Estimated by a model fitted to DFT

ML-r2SCAN+rVV10 predicts that La$_{2}$Si$_{2}$O$_{7}$(011) on an InGaP$_{2}$(112) [zincblende (110)] substrate has a W$_{sep}$ of 0.8 J/m².